Estimates, from a fitted model

Columns: ML-estimated bulk modulus [GPa]; ML-estimated enthalpy of formation from the elements [eV/atom]; ML-estimated highest optical phonon frequency [cm⁻¹]; ML-estimated Debye temperature [K]
Co5Ge3: 180 -0.20 330 403
FeSeO₃ (No. 148): 66 -1.21 820 356
CeLa₅ClO₁₁: 120 -3.47 670 375
BaSc2S4: 71 -2.31 370 344
Hf₀.₉₉Pb₀.₀₁ClO: 48 -2.75 620 240
SnBi₂O₅ (No. 14): 80 -1.50 710 296
Tl₁₇Ga₁₂: 39 0.02 130 99.5
Ge2CS: 39 0.01 880 288
Fe₁.₀₇Te₀.₉₇S₀.₀₃: 35 -0.15 260 194
Cr1.21STe: 54 -0.64 340 261
PrYF₆: 90 -4.41 520 369
WO₂Cl₂: 29 -1.63 1000 212
Sr4Cu3Br10: 26 -1.81 200 165
Na(FeBi₃)₄: 58 0.04 180 152
Rb₂Ni₃Te₄: 22 -0.54 240 144
FeCoSO: 100 -0.92 590 332
Pr0.1Gd0.9Al2 (Fd-3m): 80 -0.55 320 370
Al2FeCoO6: 200 -2.48 760 698
ZrI₄: 11 -1.01 230 113
MgCu₂SO₆: 65 -1.65 1300 422
KPb₂F₅: 31 -2.48 370 205
Tm₁₂PbO₂₀: 150 -3.70 650 383
Cr₂AuN: 200 -0.34 560 369
CsAuO₂: 27 -0.90 670 142